Machine-learning estimates, not calculations

[ML-estimated r²SCAN+rVV10] P4/mmm CoPt(101) on P-3m1 CaMg2N2(0001) (remark: this method failed a lab check: work of separation): W_sep = 1.59 J m-2